- NaLiW2O7 (Ima2, orthorhombic): ML-DFT-r2SCAN (remark: without LO-TO splitting) highest zone-center phonon 981 cm⁻¹
- monolayer PtSe2 on Td-WTe2: ML-r2SCAN+rVV10 with HSE06 band edges (remark: this method failed a lab check) electron barrier 0.7 eV